According to ML-r2SCAN+U, SrCe(CO3)2 in C2/c, #15 has a heat of formation of -2.57 eV/atom.